Crystal	Symmetry	Theory	Electron effective mass [m0]
O₁₈Ta₄V₂Zn₃	Fmm2	ML-r²SCAN	1.85
F₁₂Mg₃PbRb₄	R3̄m	ML-r²SCAN	1.73
Bi₂Na₇O₂₄Ta₇	Pccn	ML-r²SCAN	0.74
C₉H₁₇AgO₃	Cm	ML-r2SCAN+rVV10	2.62
F₁₂GdNa₃Y₂	P2/c	ML-r²SCAN	38
F₅GeIn	P1	ML-r²SCAN	0.95
AgN₃O₄	Pbca	ML-r²SCAN	6.2
Al₂Ba₃Bi₄	C2/c	ML-r2SCAN+rVV10	0.47
Be₂CaLa₂O₆	I4/mmm	ML-r²SCAN	0.76
Au₄Ga₂S₁₉Zr₇	R3m	ML-r²SCAN	0.38
NbO₆RbTe	Ima2	ML-r2SCAN+U	1.15
gadolinium oxynitrate	C2	ML-r2SCAN+U+rVV10	7.1